mercury cadmium sulfide HgCdS2 in Pna21 | ML-r2SCAN+rVV10 | predicted direct gap E_g^dir: 0.73 eV
Mn2PbSnTeSe3 in R3m | ML-r2SCAN+rVV10 | predicted direct gap E_g^dir: 0.80 eV